calcium silver silicide CaAgSi (P-6m2) / ML-r2SCAN / width of hyperbolic range: 0.25 eV
intermetallic Sr6Hf5Zn10Au3 (P3m1) / ML-r2SCAN / width of hyperbolic range: 0.00 eV
intermetallic TaCuBi4 (Cm) / ML-r2SCAN / width of hyperbolic range: 0.00 eV
intermetallic CaPdGa3 (Cmcm) / ML-r2SCAN / width of hyperbolic range: 0.00 eV